# Learned estimates of DFT results for materials that may not exist

cerium cobalt chromium oxide (CeCoCr2O8) [Cm]
functional: ML-r2SCAN+U
electron effective mass m*: 5 m0

H34C28NClO6 [P-1]
functional: ML-r2SCAN+rVV10
electron effective mass m*: 15 m0

BaSnTeIF [P4/nmm]
functional: ML-r2SCAN
electron effective mass m*: 0.23 m0

Sr6LaAl3As6P2 [C2/c]
functional: ML-r2SCAN+rVV10
electron effective mass m*: 0.6 m0

strontium calcium aluminum phosphide (Sr3Ca9Al4P12) [Fm-3m]
functional: ML-r2SCAN
electron effective mass m*: 0.5 m0

C6Na13N3O2W [P-1]
functional: ML-r2SCAN+rVV10
electron effective mass m*: 1.9 m0

Rb3Mn2I2Br5 [I4/mmm]
functional: ML-r2SCAN+U+rVV10
electron effective mass m*: 0.8 m0

KCr3(SO4)2(OH)6 [R-3m]
functional: ML-r2SCAN+U
electron effective mass m*: 4 m0

Ac3BiAs2Se5S3 [P1]
functional: ML-r2SCAN+rVV10
electron effective mass m*: 0.5 m0

calcium bismuth oxide (CaBi2O4) [Fd-3m]
functional: ML-r2SCAN+U
electron effective mass m*: 0.7 m0

CrSi11O25 [C2]
functional: ML-r2SCAN
electron effective mass m*: 39 m0

GeI2F [R3m]
functional: ML-r2SCAN+rVV10
electron effective mass m*: 0.6 m0

K3NaTi4Tl4O12 [C2/m]
functional: ML-r2SCAN
electron effective mass m*: 1.1 m0

S4Al2 [P42nm]
functional: ML-HSE06 with spin-orbit coupling where it matters
electron effective mass m*: 0.6 m0

Cs2HgS [Fm-3m]
functional: ML-r2SCAN+rVV10
electron effective mass m*: 0.5 m0

TlOCN [Ima2]
functional: ML-r2SCAN
electron effective mass m*: 0.9 m0

francium rubidium nickel fluoride (Fr4Rb2Ni3F12) [C2/m]
functional: ML-r2SCAN
electron effective mass m*: 16 m0

Ag3Sc3GeO8 [R-3m]
functional: ML-r2SCAN
electron effective mass m*: 0.6 m0

Pr2Hf2PO6F5 [Fd-3m]
functional: ML-r2SCAN
electron effective mass m*: 2.6 m0

C9H11FP2O5 [P21]
functional: ML-r2SCAN+rVV10
electron effective mass m*: 6 m0

LaNd2AgTe4O13 [P3m1]
functional: ML-r2SCAN
electron effective mass m*: 1.6 m0

silver iron oxide (AgFe2O3) [P21/m]
functional: ML-r2SCAN+U
electron effective mass m*: 2.2 m0

LaTi6O12 [Cm]
functional: ML-r2SCAN+U
electron effective mass m*: 7 m0

MgZnSe2 [Cm]
functional: ML-r2SCAN+rVV10
electron effective mass m*: 0.18 m0

zinc cadmium indium oxide (ZnCd3In8O16) [R-3m]
functional: ML-HSE06 with spin-orbit coupling where it matters, over all directions
electron effective mass m*: 0.21 m0

SbSnNpO6 [P42nm]
functional: ML-r2SCAN+U
electron effective mass m*: 1.2 m0

K5TlBi4S10 [R-3m]
functional: ML-r2SCAN+rVV10
electron effective mass m*: 0.4 m0

copper scandium oxide (Cu5ScO4) [Pmma]
functional: ML-r2SCAN
electron effective mass m*: 1.1 m0

beryllium gallium selenide (BeGa2Se4) [Pnma]
functional: ML-r2SCAN+rVV10
electron effective mass m*: 0.3 m0

RbCaScS3 [P21/m]
functional: ML-r2SCAN
electron effective mass m*: 0.8 m0

calcium palladium bromide (CaPdBr6) [C2]
functional: ML-r2SCAN+U+rVV10
electron effective mass m*: 1.4 m0

CsUO3I [Pc]
functional: ML-r2SCAN
electron effective mass m*: 26 m0